A fitted model's guesses:

Ca2ZrO4 (Pbam), substitutional Li on the Ca site
functional: ML-r2SCAN with HSE06 band edges
remark: further charges may be stable
donor level (+1/0) above E_v: 0.61 eV

WFe7Al12Si10 (R3)
functional: ML-r2SCAN meta-GGA
E_f: -0.17 eV/atom

La2MnGeSb2O2 (P-1)
functional: ML-r2SCAN+U
remark: without LO-TO splitting
highest-frequency Γ mode without LO–TO splitting: 410 1/cm

CuAu (101)–sodium oxide (111) interface
functional: ML-r2SCAN+rVV10
remark: this method failed a lab check
separation work: 0.58 J m⁻²

BeIn2HfN4 (I-4)
functional: ML-HSE06+D3
estimated bandgap: 2.62 eV

junction between In0.4375Ga0.5625As0.75P0.25 and GaSb0.4375As0.5625, pseudomorphic on InP(001)
functional: ML-HSE06 with spin–orbit coupling
remark: this method failed a lab check
VBM of In0.4375Ga0.5625As0.75P0.25 relative to GaAs0.5625Sb0.4375: -0.38 eV

Al2Cu3Si (P6_3/mmc)
functional: ML-DFT (PBEsol)
resistivity ρ at 300 K: 7.7 μΩ-cm

V4CdNi7O18 (Pnma), substitutional Ru on the vanadium site
functional: an ML model of the study of a defect (r2SCAN, against HSE06's band edges, with one trapped carrier's self-interaction removed)
remark: further charges may be stable
E_form (mid-gap Fermi level, growth conditions favoring the defect): 1.56 eV

AlRh3O6 (P-31m)
functional: ML-r2SCAN meta-GGA
E_f: -1.42 eV/atom

TlNbO2F2 (Cc)
functional: ML-r2SCAN+rVV10
electron band mass: 1.71 m0

tin (101) contact to zinc orthostannate (101) [spinel (111)]
functional: ML-r2SCAN+rVV10 with HSE06 band edges
remark: this method failed a lab check
Φ_Bn: -0.01 eV

LiBeN (F-43m)
functional: ML-r2SCAN meta-GGA
E_f: -0.89 eV/atom

ZnWO3F2 (Cmcm), interstitial H, in the growth limit that most favours this defect
functional: ML-r2SCAN with HSE06 band edges
remark: further charges may be stable
E_form (E_F at midgap): -0.39 eV

crystalline HfInC2 on amorphous HfO2 with 7 O/nm² between them
functional: ML-r2SCAN meta-GGA
remark: a learned potential made the glass; this method failed a lab check
effective workfunction Φ_eff: 4.37 eV

Dy4Pa3TlO15 (Pm)
functional: ML-r2SCAN meta-GGA
remark: without LO-TO splitting
highest-frequency Γ mode without LO–TO splitting: 678 1/cm

a-Co49Si44C7 (ρ = 2.334 g/cm³)
functional: ML-r2SCAN+rVV10
remark: a learned potential made the glass
E: 197 GPa

a-Ga16As29Te27Se28
functional: ML-HSE06 hybrid DFT
remark: a learned potential made the glass
estimated E_g excluding tail states: 1.67 eV

K2PbP4O12 (I-4), O vacancy defect
functional: ML-DD-RSH-CAM
remark: further charges may be stable
donor level (+1/0) above E_v: 3.73 eV

NdRhIn2 (Cmcm)
functional: ML-DFT (PBEsol)
resistivity ρ at 300 K: 38.6 μΩ-cm

scandium trialuminide (111)–tantalum(V) nitride (011) interface
functional: ML-r2SCAN+rVV10 with HSE06 band edges
Φ_Bn: 0.07 eV

junction between In0.5Al0.5As0.6875P0.3125 and indium arsenide, pseudomorphic on InP(110)
functional: ML-HSE06 with spin–orbit coupling
remark: this method failed a lab check
CBM of InAs relative to In0.5Al0.5As0.6875P0.3125: -0.67 eV

Nb4As3In (P63/mmc), (10-11) surface
functional: ML-r2SCAN meta-GGA
surface energy σ: 1.47 J m⁻²

Sc4Au3Al (R-3m)
functional: ML-r2SCAN+rVV10
estimated bandgap: 0.00 eV

MgSeO4 (Pnma), substitutional Cr on the Mg site
functional: ML-r2SCAN with HSE06 band edges
remark: further charges may be stable
donor level (+1/0) above E_v: 3.74 eV